Estimates from a network trained on simulations for real and hypothetical materials (not first-principles results):

ThHf2O6 (C2/m); ML-r2SCAN meta-GGA; predicted V(∂E_g^dir/∂V) -0.69 eV
PtTi3Mn2(PO4)6 (P1); ML-r²SCAN+U; predicted V(∂E_g^dir/∂V) -0.13 eV
TlTiVO5 (P2_12_12_1, #19); ML-r²SCAN+U; predicted V(∂E_g^dir/∂V) 3.22 eV
K4Ga3Ge3O12(BH4) (P-43n, #218); ML-r2SCAN meta-GGA; predicted V(∂E_g^dir/∂V) -3.06 eV
AlSnO(InO3) (Pnma, #62); ML-r2SCAN meta-GGA; predicted V(∂E_g^dir/∂V) 1.42 eV
Mg2ZnOS2 (Cmc21); ML-r2SCAN meta-GGA; predicted V(∂E_g^dir/∂V) -4.65 eV
Dy3CuSiS7 (P6_3, #173); ML-r2SCAN meta-GGA (remark: 4f levels left out); predicted V(∂E_g^dir/∂V) 1.60 eV
BaYAgS3 (Cmcm, #63); ML-r²SCAN+rVV10; predicted V(∂E_g^dir/∂V) 0.42 eV
Mn2PtF8 (P-1, #2); ML-r²SCAN+U+rVV10; predicted V(∂E_g^dir/∂V) 0.98 eV
KVSiH5Cl9 (Cmc21); ML-r²SCAN+rVV10; predicted V(∂E_g^dir/∂V) 0.53 eV
InP2O6Cl (C2/c, #15); ML-r2SCAN meta-GGA; predicted V(∂E_g^dir/∂V) -4.46 eV
MgYGaS4 (Pnma, #62); ML-r2SCAN meta-GGA; predicted V(∂E_g^dir/∂V) 1.23 eV
BInSeNa (R3m, #160); ML-r2SCAN meta-GGA; predicted V(∂E_g^dir/∂V) -1.99 eV
AlSbF6 (R-3); ML-r2SCAN meta-GGA; predicted V(∂E_g^dir/∂V) -0.90 eV
Dy4GeBi6Se14S2 (P6_3mc, #186); ML-r²SCAN+rVV10 (remark: 4f levels left out); predicted V(∂E_g^dir/∂V) 2.92 eV
HgTe3 (C2, #5); ML-r2SCAN meta-GGA; predicted V(∂E_g^dir/∂V) 3.32 eV
C35H24Y2O14Rh2 (P-1, #2); ML-r²SCAN+rVV10; predicted V(∂E_g^dir/∂V) 0.30 eV
BaCd3Si10O6N12 (P1, #1); ML-r2SCAN meta-GGA; predicted V(∂E_g^dir/∂V) -5.10 eV
Ba2CrTaO6 (I4/m, #87); ML-r²SCAN+U; predicted V(∂E_g^dir/∂V) 1.81 eV
La2MgO4 (R-3m); ML-r2SCAN meta-GGA; predicted V(∂E_g^dir/∂V) 0.33 eV
Ba2VO3N (Pnma, #62); ML-r2SCAN meta-GGA; predicted V(∂E_g^dir/∂V) -0.38 eV
RbBr2 (Pnna, #52); ML-r²SCAN+rVV10; predicted V(∂E_g^dir/∂V) 0.77 eV
C3H10CuO8 (P-1); ML-r²SCAN+rVV10; predicted V(∂E_g^dir/∂V) 0.32 eV